Estimates, from a fitted model

Columns: ML-estimated thermal conductivity [W/(m K)]; ML-estimated volume per atom V₀ [Å³ per atom]; ML-estimated shear modulus [gigapascals]; ML-estimated bulk modulus [GPa]
TbAgSe2 0.89, 24.8, 24, 56
orthorhombic CSe$_{2}$ (carbon diselenide) (Pnma, no. 62) 3.99, 29.4, 2.7, 5.7
CuI2 1.48, 32.1, 9, 18
ScGaTe$_{2}$ 1.55, 27.3, 25, 39
SnBr3H5C5 1.95, 16.83, 4.8, 9
SeF4 (P212121) 1.28, 15.61, 7.1, 11
Zn$_{2}$Ni$_{3}$P 29.4, 11.98, 61, 150
YbMg$_{2}$N$_{2}$ 7.7, 13.04, 90, 120
SrSnSb 10.3, 32.9, 20, 37
Lu$_{7}$Co$_{2}$S$_{2}$ 1.65, 21.7, 37, 80
Cu7O12Cl2 2.27, 12.93, 22, 57
Rb$_{2}$CuF$_{4}$ 1.46, 17.23, 16, 35
Fe$_{2}$Si$_{2}$O$_{7}$ 7.5, 11.01, 65, 130
BeRh1.982Cr0.018S4 7.2, 16.24, 48, 120
monoclinic K$_{3}$CeAs$_{2}$S$_{8}$ (P2$_{1}$/c, no. 14) 0.91, 27.5, 10, 20
Ba$_{2}$ScO$_{3}$Cl 2.07, 18.80, 38, 75
rhombohedral MgTe$_{2}$In$_{2}$S$_{2}$ (R$\bar{3}$m, no. 166) 1.72, 28.3, 16, 33
PS$_{2}$ 4.19, 24.1, 9, 13
VAs3Se4F6 1.02, 20.1, 9, 18
Mg$_{2}$CdP$_{2}$ 2.83, 20.3, 34, 61
Mg$_{2}$Ba$_{13}$In$_{3}$Sb$_{13}$ 0.69, 37.2, 18, 32
K$_{2}$LuGaF$_{8}$ 2.03, 14.77, 24, 53
Ba$_{4}$TbAl$_{3}$O$_{10}$ 1.39, 16.03, 48, 100
K3CoBr5 0.89, 32.3, 6.8, 15
YSiTe3 1.50, 32.1, 15, 26
CuAsTe2 (P-1) 2.01, 25.4, 20, 40
YTaBAlO$_{7}$ 2.70, 10.82, 80, 170
CuBiSBr$_{2}$ 0.73, 24.7, 15, 34
As2HfHo2S8 0.86, 22.1, 26, 49
Sc$_{0.97}$Yb$_{0.03}$BO$_{3}$ 19.1, 10.14, 80, 170
CrSiSe3 1.96, 22.0, 22, 42
ordered Zn$_{0.8}$Mg$_{0.2}$S 5.8, 20.3, 29, 73